PdK6Ti2O8 in Fm-3m, cubic by ML-DFT-r2SCAN => r2SCAN gap without SOC 2.07 eV